However they are worded, all statements below give machine-learned estimates of the named method's results, not calculations or measurements. Some random noise has been added.

Estimated pair dissociation energy (energy needed to split the neutral pair into isolated neutral defects) for the Sr_Si substitutional defect and As on a host lattice site side by side in silicon (ML-HSE06): 1.7 eV.
Using ML-r2SCAN+rVV10, we find that the impurity-modified work of separation for the W(110)-on-fluorite-type CaF2(111) interface carrying S impurities at 1.2e15 cm⁻² (remark: this method failed a lab check: a work of adhesion's change between two substrates) is about 0.57 J/m².
The pair stabilization energy (energy saved by combining two neutral defects into a neutral complex) that ML-HSE06 assigns to one Fe atom in an interstitial position with the H interstitial as its nearest neighbour in InGaZnO4 (P2/m) is 0.10 eV.
For the Mg_Cu substitutional defect and the Cl_O substitutional defect on neighbouring sites in Cu2O (Pn-3m), the neutral complex binding energy at the ML-HSE06 level of theory is 0.6 eV.
The segregation energy per dopant atom obtained with ML-r2SCAN for the P-on-Si substitution at the interface between amorphous Zr0.7La0.3O1.85 and Si(001) (remark: an idealized interface; a learned potential made the glass) is about -0.7 eV.
For the Pt_i defect at the Ge(001) face beneath a layer of VRh (remark: an idealized interface), the solute segregation energy (energy with the dopant at its preferred interface site less that with it in the semiconductor) expected from ML-r2SCAN is about -1.48 eV.
